Estimated by a model fitted to DFT

* Al$_{4}$C$_{3}$(0001)/Bi$_{2}$TeO$_{5}$(100) interface: ML-r²SCAN+rVV10 work of separation W$_{sep}$ 0.96 J m-2
* Sn(100)/Ca-terminated CaTiO$_{3}$(010) (orthorhombic perovskite structure): ML-r²SCAN+rVV10 (remark: this method failed a lab check: a work of adhesion's change between two substrates) work of separation W$_{sep}$ 0.53 J m-2
* Hf$_{3}$Al$_{3}$C$_{5}$(0001)/Ta$_{2}$B(101) interface: ML-r²SCAN+rVV10 work of separation W$_{sep}$ 3.83 J m-2
* InTaO$_{4}$(010)/MgTe$_{2}$(100) interface: ML-r²SCAN+rVV10 work of separation W$_{sep}$ 1.05 J m-2